Provenance: each value below was estimated by a machine-learned model emulating the named method, and none was calculated or measured. Some random noise has been added.

For a system consisting of the 1NN complex of Sn on the Si sublattice with Bi on the N sublattice in β-Si3N4, the estimated HSE06 pairing energy (isolated neutral defects minus neutral pair, positive if bound) is about 1.8 eV.
The estimated HSE06 pairing energy (isolated neutral defects minus neutral pair, positive if bound) for a defect pair in bulk 2H-MoS2 with the Li interstitial next to Ru occupying one Mo site is 0.85 eV.
This section concerns the C-on-S substitution immediately neighbouring one Ni atom adsorbed on the sheet in monolayer MoS2, whose pair stabilization energy (energy saved by combining two neutral defects into a neutral complex) in estimated HSE06 is about 2.4 eV.
Question: For interstitial Cr as a nearest neighbour of the O vacancy in SrTiO3 (I4/mcm), what is the binding energy (energy released when two neutral defects form a neutral pair) in estimated HSE06? Answer: 1.32 eV.
Entry for an extra Ti atom between lattice sites in the first coordination shell of C on the Se sublattice in zinc-blende ZnSe: estimated HSE06 binding energy (drop in energy from two distant neutral defects to one neutral pair) = about 4.9 eV.
The estimated HSE06 value of the neutral complex binding energy for the B_i defect with Nb at an interstitial site as its nearest neighbour in ZnS (F-43m) is about 3.52 eV.
Checked the estimated HSE06 binding energy (energy released when two neutral defects form a neutral pair) for the Hf_i defect and Zn on the Ga sublattice in adjacent positions in the GaN (P63mc) lattice and got about 4.71 eV.
The estimated HSE06 value of the neutral complex binding energy for a defect pair in TiO2 (P42/mnm) with Nb substituting for Ti next to Fe on the Ti sublattice is 2.96 eV.
Q: What is the estimated HSE06 defect binding energy (pair and separate parts all uncharged, positive means bound) for an interstitial Au atom in the first coordination shell of C at a site normally held by O in zircon, ZrSiO4? A: 2.3 eV.
For the Ni_i defect adjacent to the Ag interstitial in tetragonal SrTiO3 (remark: all defects neutral), we find the estimated HSE06 defect-defect binding energy to be 0.6 eV.
If you need the binding energy for As on the Mo sublattice directly beside substitutional Cd on the Te site in monolayer MoTe2 (remark: all defects neutral), estimated HSE06 gives 2.02 eV.
We consider a complex of a vacancy left by a missing Zn atom and an extra Pt atom between lattice sites at nearest-neighbour separation in zinc-blende ZnTe, for which the estimated HSE06 binding energy (neutral pair relative to its separate neutral parts, positive if bound) is about 3.75 eV.
Based on estimated HSE06, the pair stabilization energy (energy saved by combining two neutral defects into a neutral complex) for Nb substituting for Ga immediately neighbouring substitutional Te on the N site in wurtzite GaN is estimated at -0.24 eV.
Next is a pair of adjacent defects in zinc-blende ZnSe comprising one Sb atom in place of a host Zn atom and an interstitial Cu atom, where estimated HSE06 puts the neutral binding energy (referenced to the two isolated neutral defects, positive if pairing is favoured) at 0.9 eV.
